Calculated results with some random noise added

compound, symmetry, case, theory, remark, -1/-3 level relative to the VBM [eV]
HfZrO4, Pc, "F occupying one O site and an interstitial O atom on neighbouring sites, an ordered alloy", approximate HSE06, F_O–O_i(-1) has rearranged away from the named sites; the host may rearrange around F_O–O_i(-3), 4.66